Estimated by a model fitted to DFT

| compound | functional | remark | ideal work of separation [J/m²] |
|---|---|---|---|
| Au(110) covered by hexagonal NbN(101̄1) | ML-predicted r²SCAN+rVV10 | - | 3.23 |
| AlGaN₂(100) [wurtzite (11-20)] covered by orthorhombic BiVO₄(010) | ML-predicted r²SCAN+rVV10 | - | 2.22 |
| Cu₃TaSe₄(110) covered by AgI(110) | ML-predicted r²SCAN+rVV10 | - | 0.53 |
| Pm-3m CsPbCl3(100) on I4mm Pb2ZrTiO6(110) [perovskite (100)] | ML-predicted r²SCAN+rVV10 | - | 1.11 |
| CaMg₂N₂(101̄1) covered by Pb(100) | ML-predicted r²SCAN+rVV10 | this method failed a lab check: work of separation | 0.7 |
| Mo₂C(101) covered by Hf₂S(0001) | ML-predicted r²SCAN+rVV10 | - | 5.13 |
| I4/m Nb5Se4(100) on F-43m AlAs(110) | ML-predicted r²SCAN+rVV10 | this method failed a lab check: work of separation | 0.38 |
| NbRu(110) covered by TaRu(101) | ML-predicted r²SCAN+rVV10 | - | 4.9 |
| P4/mmm MnIr(101) on I4/mmm NbPd3(001) | ML-predicted r²SCAN+rVV10 | - | 4.52 |
| P63/mmc Sr(10-11) on I4/mcm Ta2Ni(110) | ML-predicted r²SCAN+rVV10 | - | 2.29 |
| InAs(110) covered by W₂B(101) | ML-predicted r²SCAN+rVV10 | this method failed a lab check: work of separation | 2.28 |
| P4/mmm TiAl(101) on Fm-3m YSe(100) | ML-predicted r²SCAN+rVV10 | - | 1.62 |
| Pm-3m LaB6(111) on R-3m Bi3Se4(0001) | ML-predicted r²SCAN+rVV10 | - | 0.39 |
| AgIn₅Se₈(001) covered by Sr₃Sn₂O₇(100) | ML-predicted r²SCAN+rVV10 | - | 0.55 |
| SrTe(100) covered by Nd₂O₂Se(0001) | ML-predicted r²SCAN+rVV10 | - | 0.45 |
| P4/mmm FePd(101) on C2/m As2Te3(001) | ML-predicted r²SCAN+rVV10 | this method failed a lab check: work of separation | 1.66 |